compound  method  remark  result
In0.5625Al0.375Ga0.0625As/Al0.3125Ga0.6875As on In0.8125Al0.1875P(001)  ML-HSE06 with spin–orbit coupling  this method failed a lab check  VBO (In₀.₅₆₂₅Al₀.₃₇₅Ga₀.₀₆₂₅As relative to Al₀.₃₁₂₅Ga₀.₆₈₇₅As) -0.07 eV
AlAsSb (Sb content 43.75%)/In₀.₂₅Al₀.₄₃₇₅Ga₀.₃₁₂₅As₀.₂₅P₀.₃₁₂₅Sb₀.₄₃₇₅ heterostructure, (110) orientation, at the in-plane lattice constant of InP  ML-HSE06 with spin–orbit coupling  this method failed a lab check  VBO (AlAs₀.₅₆₂₅Sb₀.₄₃₇₅ relative to In₀.₂₅Al₀.₄₃₇₅Ga₀.₃₁₂₅As₀.₂₅P₀.₃₁₂₅Sb₀.₄₃₇₅) -0.19 eV
InAs0.5625P0.4375/Zn0.125Mg0.875S0.625Te0.375 on InP(001)  ML-HSE06 with spin–orbit coupling  this method failed a lab check  VBO (InAs₀.₅₆₂₅P₀.₄₃₇₅ relative to Zn₀.₁₂₅Mg₀.₈₇₅S₀.₆₂₅Te₀.₃₇₅) 0.75 eV
SiGe (Ge content 90.625%)/ZnS₀.₆₂₅Se₀.₁₂₅Te₀.₂₅ heterostructure, (001) orientation, at the in-plane lattice constant of In₀.₃₇₅Ga₀.₆₂₅As  ML-HSE06 with spin–orbit coupling  this method failed a lab check  VBO (Si₀.₀₉₃₇₅Ge₀.₉₀₆₂₅ relative to ZnS₀.₆₂₅Se₀.₁₂₅Te₀.₂₅) 1.18 eV
In₀.₀₆₂₅Al₀.₁₈₇₅Ga₀.₇₅As/AlAsSb (Sb content 31.25%) heterostructure, (001) orientation, at the in-plane lattice constant of Al₀.₂₅Ga₀.₇₅As  ML-HSE06 with spin–orbit coupling  this method failed a lab check  VBO (In₀.₀₆₂₅Al₀.₁₈₇₅Ga₀.₇₅As relative to AlAs₀.₆₈₇₅Sb₀.₃₁₂₅) -0.13 eV
SiSn (Sn content 46.875%)/InGaP (In content 62.5%) heterostructure, (001) orientation, at the in-plane lattice constant of InP  ML-HSE06 with spin–orbit coupling  this method failed a lab check  VBO (Si₀.₅₃₁₂₅Sn₀.₄₆₈₇₅ relative to In₀.₆₂₅Ga₀.₃₇₅P) 0.59 eV
In0.5625Al0.1875Ga0.25As/In0.9375Al0.0625As0.9375Sb0.0625 on GaSb(110)  ML-HSE06 with spin–orbit coupling  this method failed a lab check  VBO (In₀.₅₆₂₅Al₀.₁₈₇₅Ga₀.₂₅As relative to In₀.₉₃₇₅Al₀.₀₆₂₅As₀.₉₃₇₅Sb₀.₀₆₂₅) -0.02 eV
In0.75Al0.25As/In0.25Al0.75As0.6875Sb0.3125 on InP(001)  ML-HSE06 with spin–orbit coupling  this method failed a lab check  VBO (In₀.₇₅Al₀.₂₅As relative to In₀.₂₅Al₀.₇₅As₀.₆₈₇₅Sb₀.₃₁₂₅) -0.08 eV
AlGaP (Al content 18.75%)/Al₀.₈₁₂₅Ga₀.₁₈₇₅As₀.₁₂₅P₀.₈₇₅ heterostructure, (001) orientation, at the in-plane lattice constant of GaAs  ML-HSE06 with spin–orbit coupling  this method failed a lab check  VBO (Al₀.₁₈₇₅Ga₀.₈₁₂₅P relative to Al₀.₈₁₂₅Ga₀.₁₈₇₅As₀.₁₂₅P₀.₈₇₅) 0.34 eV
AlGaAs (Al content 62.5%)/AlGaAs (Al content 43.75%) heterostructure, (001) orientation, at the in-plane lattice constant of In₀.₅Al₀.₅P  ML-HSE06 with spin–orbit coupling  this method failed a lab check  VBO (Al₀.₆₂₅Ga₀.₃₇₅As relative to Al₀.₄₃₇₅Ga₀.₅₆₂₅As) -0.11 eV
InAs/MgS heterostructure, (110) orientation, at the in-plane lattice constant of ZnSe₀.₅Te₀.₅  ML-HSE06 with spin–orbit coupling  this method failed a lab check  VBO (InAs relative to MgS) 2.48 eV
AlGaSb (Al content 31.25%)/AlAs heterostructure, (001) orientation, at the in-plane lattice constant of InP  ML-HSE06 with spin–orbit coupling  this method failed a lab check  VBO (Al₀.₃₁₂₅Ga₀.₆₈₇₅Sb relative to AlAs) 1.18 eV
AlGaAs (Al content 56.25%)/GaAsP (P content 31.25%) heterostructure, (001) orientation, at the in-plane lattice constant of GaAs  ML-HSE06 with spin–orbit coupling  this method failed a lab check  VBO (Al₀.₅₆₂₅Ga₀.₄₃₇₅As relative to GaAs₀.₆₈₇₅P₀.₃₁₂₅) -0.24 eV
In₀.₄₃₇₅Ga₀.₅₆₂₅As₀.₅Sb₀.₅/InAsP (P content 81.25%) heterostructure, (001) orientation, at the in-plane lattice constant of InP₀.₈₇₅Sb₀.₁₂₅  ML-HSE06 with spin–orbit coupling  this method failed a lab check  VBO (In₀.₄₃₇₅Ga₀.₅₆₂₅As₀.₅Sb₀.₅ relative to InAs₀.₁₈₇₅P₀.₈₁₂₅) 0.77 eV
AlP/MgS heterostructure, (110) orientation, at the in-plane lattice constant of GaAs  ML-HSE06 with spin–orbit coupling  this method failed a lab check  VBO (AlP relative to MgS) 1.96 eV
SiGe (Ge content 15.625%)/SiGe (Ge content 31.25%) heterostructure, (001) orientation, at the in-plane lattice constant of Si₀.₀₃Ge₀.₉₇  ML-HSE06 with spin–orbit coupling  this method failed a lab check  VBO (Si₀.₈₄₃₇₅Ge₀.₁₅₆₂₅ relative to Si₀.₆₈₇₅Ge₀.₃₁₂₅) -0.07 eV